rubidium hexafluoroniobate in #132, (102) surface by ML-r2SCAN → ionization potential 9.77 eV